Estimates, from a fitted model

# ML-estimated hardness [gigapascals]; ML-estimated volume per atom [Å³]; ML-estimated enthalpy of formation [eV per atom]; ML-estimated room-temperature thermal conductivity [W m⁻¹ K⁻¹]
MnCuW = 5.1 13.5 0.10 28.7
CaV$_6$ = 3.49 16.2 0.09 13.8
Y$_{0.2}$Tm$_{0.8}$ (P6$_3$/mmc, hexagonal) = 0.58 31 -0.09 10.0
Ge$_{1.6388}$Al$_{0.2892}$Sb$_{1.82}$Te$_{4.64}$Pb$_{0.613}$ = 0.85 30 -0.23 0.56
NbC$_{0.8835}$O$_{0.0465}$ = 19.4 11.4 -0.74 32.5
Hf5GeSn3 = 4.95 21 -0.63 8.0
TeNi13 = 2.59 11.6 -0.03 36.1
CrFeCuPtRh = 3.18 13.3 -0.17 17.0
ErNbTiP$_{0.96}$As$_{0.04}$Zr = 6.8 19.3 -0.77 10.1
Mn$_2$Lu = 6.0 16.8 -0.15 5.6
GdB$_2$N$_2$ = 9.6 10.6 -1.29 23.2
Ta$_{0.004}$Fe$_{0.97}$P$_{0.016}$Sb$_{1.99}$N$_4$ = 4.37 15.5 0.26 6.2
Cs4Ge23 = 3.20 25 -0.10 5.7
ZrYC = 5.7 19.3 -0.66 18.3
Cu$_2$CdGe$_{0.1}$Sn$_{0.9}$Se$_4$ = 2.10 24 -0.44 2.52
Si$_{13}$Al$_3$ (P1, triclinic) = 7.7 19.2 0.02 13.4
SmSi2CoO7 = 10.6 11.5 -2.96 2.73
Rb$_3$Si$_2$ (P4/mbm, tetragonal) = 1.23 38 -0.12 0.74
Ce$_5$Sb$_3$ = 2.75 31 -1.06 1.75
CeAl$_4$C$_4$ = 11.4 12.5 -0.40 8.6
Gd$_{0.85}$Er$_{0.15}$ = 0.68 33 -0.09 6.7
LaB$_2$ = 11.8 14.0 -0.55 30.1
Ho$_3$TmMn$_6$ = 3.93 19.1 -0.14 2.41
SrGa2GeS6 = 4.96 22 -1.14 1.01